Compound; Functional; Remark; Ideal work of separation (W_sep) [J/m2]
W(110)/Sr-terminated SrVO₃(001); ML-r2SCAN+rVV10; this method failed a lab check; 1.4
Sb(0001) on CaMoO4(001) (scheelite structure); ML-r2SCAN+rVV10; this method failed a lab check; 0.3
Ru(0001)/B-terminated MgB₂(0001); ML-r2SCAN+rVV10; this method failed a lab check; 5.7
Pt(111)/LaGaO₃(100); ML-r2SCAN+rVV10; this method failed a lab check; 1.4
CuPd(110)/PtSi(210); ML-r2SCAN+rVV10; this method failed a lab check; 3.1
Pb(001)/CaF₂(110); ML-r2SCAN+rVV10; this method failed a lab check; 0.3
Bi(0001) on O-ended PtCoO2(0001) (delafossite structure); ML-r2SCAN+rVV10; this method failed a lab check; 1.6
Pt(001)/Ti-terminated Ti₂SnC(0001); ML-r2SCAN+rVV10; this method failed a lab check; 6.3
Pb(111)/TiN(110); ML-r2SCAN+rVV10; this method failed a lab check; 1.7
Li(110) on ZrO2(−111) (baddeleyite structure); ML-r2SCAN+rVV10; this method failed a lab check; 1.3
Pt(111)/α-cristobalite-structured SiO₂(111); ML-r2SCAN+rVV10; this method failed a lab check; 0.7
Cu(111) on Sr-ended SrVO3(001) (cubic perovskite structure); ML-r2SCAN+rVV10; this method failed a lab check; 1.0